Estimates for ideal, clean interfaces

P-6m2 ZrTe(10-10) on P42/mnm SnO2(100) by surrogate r2SCAN+rVV10 (remark: this method failed a lab check: work of separation) => work of separation W_sep 0.3 J/m2
MgSiAs2(110)/CuGaSe2(110) stack by surrogate r2SCAN+rVV10 => work of separation W_sep 0.6 J/m2
Be(0001) on Ti-ended Ti2GaC(0001) (211 MAX structure) by surrogate r2SCAN+rVV10 (remark: this method has passed no lab check, and failed one on pairs that react) => work of separation W_sep 4.4 J/m2
LuPO4(100)/ZrSiO4(100) stack by surrogate r2SCAN+rVV10 => work of separation W_sep 2.3 J/m2
Be(0001)/SrSnO3(001) stack by surrogate r2SCAN+rVV10 (remark: this method failed a lab check: work of separation) => work of separation W_sep 2.5 J/m2
NiCl2(0001)/MgBr2(0001) stack by surrogate r2SCAN+rVV10 => work of separation W_sep 0.2 J/m2
Fd-3m YIr2(110) on Cmcm YSi(010) by surrogate r2SCAN+rVV10 => work of separation W_sep 3.7 J/m2
interface between Pd(111) and NaCl(110) by surrogate r2SCAN+rVV10 (remark: this method failed a lab check: a work of adhesion's change between two substrates) => work of separation W_sep 0.7 J/m2
interface between TiAl(101) and Ni2Si(210) by surrogate r2SCAN+rVV10 (remark: this method has passed no lab check, and failed one on pairs that react) => work of separation W_sep 3.7 J/m2
YB2(10-11)/LaRh2(111) stack by surrogate r2SCAN+rVV10 => work of separation W_sep 2.8 J/m2
TiGe2(010)/Rh2S3(100) stack by surrogate r2SCAN+rVV10 (remark: this method failed a lab check: work of separation) => work of separation W_sep 1.8 J/m2
CdTe(110)/CoSb3(110) stack by surrogate r2SCAN+rVV10 => work of separation W_sep 0.9 J/m2